- InN(11-20) deposited on InP(110): ML-r2SCAN+rVV10 (remark: this method failed a lab check) interfacial work of separation 1.26 J/m^2
- F-43m HfPdSn(110) on P42/mnm TiO2(101): ML-r2SCAN+rVV10 (remark: this method failed a lab check) interfacial work of separation 2.00 J/m^2
- cubic C(111) deposited on monoclinic In2O3(100): ML-r2SCAN+rVV10 (remark: this method failed a lab check) interfacial work of separation 2.41 J/m^2
- cubic BN(110) deposited on CsO(011): ML-r2SCAN+rVV10 (remark: this method failed a lab check) interfacial work of separation 0.34 J/m^2
- Fm-3m Pt(111) on Pnma Ba3GeO(010), fit 2: ML-r2SCAN+rVV10 (remark: this method failed a lab check) interfacial work of separation 2.00 J/m^2
- I4/mmm Cs2HgO2(101) on Cmcm Gd3NbO7(010): ML-r2SCAN+rVV10 (remark: this method failed a lab check) interfacial work of separation 0.78 J/m^2
- orthorhombic BaTiO3(100) deposited on SrMoO4(001): ML-r2SCAN+rVV10 (remark: this method failed a lab check) interfacial work of separation 1.21 J/m^2
- tetragonal BaTiO3(110) deposited on cubic Nd2O3(110): ML-r2SCAN+rVV10 (remark: this method failed a lab check) interfacial work of separation 1.52 J/m^2
- BaPd(010) deposited on hexagonal BeSe(0001)B, lattice match 2: ML-r2SCAN+rVV10 (remark: this method failed a lab check) interfacial work of separation 1.09 J/m^2
- SrPd2(100) deposited on Ta2O5(100): ML-r2SCAN+rVV10 (remark: this method failed a lab check) interfacial work of separation 1.43 J/m^2
- BaMg2Sb2(0001) deposited on monoclinic HfO2(11-1): ML-r2SCAN+rVV10 (remark: this method failed a lab check) interfacial work of separation 0.90 J/m^2
- AlB2-type YSi2(10-11) deposited on Ir2Si(001): ML-r2SCAN+rVV10 (remark: this method failed a lab check) interfacial work of separation 3.52 J/m^2
- I4/mmm In(101) on Pnma LaRhO3(001): ML-r2SCAN+rVV10 (remark: this method failed a lab check) interfacial work of separation 1.71 J/m^2
- TiAlN2(001) [rock salt (100)] deposited on PtS(101): ML-r2SCAN+rVV10 (remark: this method failed a lab check) interfacial work of separation 2.21 J/m^2
- Nb3Si2(110) deposited on NbSe2(0001): ML-r2SCAN+rVV10 (remark: this method failed a lab check) interfacial work of separation 2.42 J/m^2
- RbDyS2(10-14) deposited on FeAs2(101): ML-r2SCAN+rVV10 (remark: this method failed a lab check) interfacial work of separation 0.78 J/m^2
- ZnGa2O4(100) deposited on KF(100): ML-r2SCAN+rVV10 (remark: this method failed a lab check) interfacial work of separation 0.84 J/m^2
- P63/mmc TaS2(0001) on R-3m BaNiF6(11-20): ML-r2SCAN+rVV10 (remark: this method failed a lab check) interfacial work of separation 0.28 J/m^2
- CaMg2N2(0001) deposited on rhombohedral Al2O3(01-12), lattice match 2: ML-r2SCAN+rVV10 (remark: this method failed a lab check) interfacial work of separation 1.69 J/m^2
- LaAsTe(101) deposited on CuSe2(101), lattice match 2: ML-r2SCAN+rVV10 (remark: this method failed a lab check) interfacial work of separation 0.82 J/m^2
- GeS2(001) deposited on cubic C(110): ML-r2SCAN+rVV10 (remark: this method failed a lab check) interfacial work of separation 0.66 J/m^2
- Im-3m Li(100) on F-43m GaAs(110): ML-r2SCAN+rVV10 (remark: this method failed a lab check) interfacial work of separation 1.53 J/m^2
- In(101) deposited on ZrB12(100), lattice match 2: ML-r2SCAN+rVV10 (remark: this method failed a lab check) interfacial work of separation 1.85 J/m^2
- CaIn2P2(0001) deposited on Cu2S(102): ML-r2SCAN+rVV10 (remark: this method failed a lab check) interfacial work of separation 1.48 J/m^2
- PrMg2(111) deposited on AlN(10-10), lattice match 3: ML-r2SCAN+rVV10 (remark: this method failed a lab check) interfacial work of separation 2.15 J/m^2
- TmNiSb(100) deposited on Ag2BaS2(0001): ML-r2SCAN+rVV10 (remark: this method failed a lab check) interfacial work of separation 1.66 J/m^2
- Zn3P2(101) deposited on TlBiS2(0001): ML-r2SCAN+rVV10 (remark: this method failed a lab check) interfacial work of separation 0.50 J/m^2
- CuAlS2(101) deposited on CaBr2(100): ML-r2SCAN+rVV10 (remark: this method failed a lab check) interfacial work of separation 0.50 J/m^2
- Pr(0001) deposited on RbLaS2(10-14): ML-r2SCAN+rVV10 (remark: this method failed a lab check) interfacial work of separation 0.89 J/m^2
- Fd-3m MgIn2S4(100) on Imma BaAg2(011): ML-r2SCAN+rVV10 (remark: this method failed a lab check) interfacial work of separation 1.45 J/m^2
- P42/n Zr3Si(110) on R-3m MoB2(10-14): ML-r2SCAN+rVV10 (remark: this method failed a lab check) interfacial work of separation 4.46 J/m^2
- IrF3(10-14) deposited on AlInN2(010) [wurtzite (10-10)]: ML-r2SCAN+rVV10 (remark: this method failed a lab check) interfacial work of separation 2.55 J/m^2